Ba₂ZnN in Pnma / ML-r²SCAN+rVV10 / modulus of rigidity (G) 14 GPa
AlZnTe₂AsSe₂ in I2₁2₁2₁ / ML-r2SCAN meta-GGA / modulus of rigidity (G) 17 GPa
Y2RhSe in R-3m / ML-GGA-PBEsol / modulus of rigidity (G) 37 GPa
TaRu₅Ga₄ in P4/mmm / ML-r2SCAN meta-GGA / modulus of rigidity (G) 105 GPa
Ni₂La₄Te in R3̄m / ML-r2SCAN meta-GGA / modulus of rigidity (G) 13 GPa
Cu₃TaSe₂S₂ in Imma / ML-r2SCAN meta-GGA / modulus of rigidity (G) 25 GPa
PtGeAs in Pbca / ML-r2SCAN meta-GGA / modulus of rigidity (G) 86 GPa
NiAgSb₂ in P3̄m1 / ML-r2SCAN meta-GGA / modulus of rigidity (G) 30 GPa
Sr₂₃MgIr₄O₃₂ in Cmmm / ML-r2SCAN meta-GGA / modulus of rigidity (G) 51 GPa
Ga₅Nb₃O₁₂ in Cmcm / ML-r²SCAN+rVV10 / modulus of rigidity (G) 78 GPa
BaCo₂V₂O₈ (barium cobalt vanadate) in I4₁/acd / ML-r²SCAN+U / modulus of rigidity (G) 47 GPa
Se₂CaGa₄ in Immm / ML-r2SCAN meta-GGA / modulus of rigidity (G) 24 GPa